Task: estimate the ML-HSE06 + spin-orbit coupling result for the MgSe0.6875S0.3125–Al0.6875In0.3125Sb heterointerface grown on InP(001) (remark: this method failed a lab check).
Answer: electron barrier from MgS0.3125Se0.6875 into In0.3125Al0.6875Sb 0.00 eV

Task: estimate the ML-HSE06 + spin-orbit coupling result for the Al0.6875In0.3125As–AlSb0.4375As0.5625 heterointerface grown on InP(110) (remark: this method failed a lab check).
Answer: electron barrier from In0.3125Al0.6875As into AlAs0.5625Sb0.4375 0.17 eV

Q: What does ML-HSE06 + spin-orbit coupling give for the Ga0.875Al0.125N–Mg0.375Cd0.0625Zn0.5625O heterointerface grown on ZnO(0001) (remark: this method failed a lab check)?
A: The electron barrier from Al0.125Ga0.875N into Mg0.375Cd0.0625Zn0.5625O is -0.13 eV.

Task: estimate the ML-HSE06 + spin-orbit coupling result for the AlP0.3125As0.6875–Ga0.625In0.375P heterointerface grown on GaAs(001) (remark: this method failed a lab check).
Answer: electron barrier from AlAs0.6875P0.3125 into In0.375Ga0.625P 0.25 eV

Task: estimate the ML-HSE06 + spin-orbit coupling result for the In0.25Al0.5Ga0.25N–In0.125Al0.125Ga0.75N heterointerface grown on AlN(0001) (remark: this method failed a lab check).
Answer: electron barrier from In0.25Al0.5Ga0.25N into In0.125Al0.125Ga0.75N -0.03 eV

Q: What does ML-HSE06 + spin-orbit coupling give for the ZnSe–AlAs heterointerface grown on In0.018Ga0.982As(110) (remark: this method failed a lab check)?
A: The electron barrier from ZnSe into AlAs is 0.18 eV.

Q: What does ML-HSE06 + spin-orbit coupling give for the Al0.875In0.125P–In0.1875Al0.1875Ga0.625As heterointerface grown on GaAs(001) (remark: this method failed a lab check)?
A: The electron barrier from In0.125Al0.875P into In0.1875Al0.1875Ga0.625As is 0.20 eV.

Task: estimate the ML-HSE06 + spin-orbit coupling result for the In0.0625Al0.875Ga0.0625Sb–InSb0.3125P0.6875 heterointerface grown on InAs(110) (remark: this method failed a lab check).
Answer: electron barrier from In0.0625Al0.875Ga0.0625Sb into InP0.6875Sb0.3125 -0.94 eV

Task: estimate the ML-HSE06 + spin-orbit coupling result for AlAs0.5625P0.4375/AlP on AlAs0.4375P0.5625(001) (remark: this method failed a lab check).
Answer: electron barrier from AlAs0.5625P0.4375 into AlP -0.22 eV

Task: estimate the ML-HSE06 + spin-orbit coupling result for In0.5Al0.5As0.5625Sb0.4375/In0.875Al0.125As on InAs(001) (remark: this method failed a lab check).
Answer: electron barrier from In0.5Al0.5As0.5625Sb0.4375 into In0.875Al0.125As -0.69 eV

Task: estimate the ML-HSE06 + spin-orbit coupling result for the Ga0.3125Al0.6875N–In0.0625Al0.25Ga0.6875N heterointerface grown on AlN(0001) (remark: this method failed a lab check).
Answer: electron barrier from Al0.6875Ga0.3125N into In0.0625Al0.25Ga0.6875N -0.81 eV

Task: estimate the ML-HSE06 + spin-orbit coupling result for the Ga0.125In0.875As–GaSb0.3125P0.6875 heterointerface grown on GaAs(110) (remark: this method failed a lab check).
Answer: electron barrier from In0.875Ga0.125As into GaP0.6875Sb0.3125 0.83 eV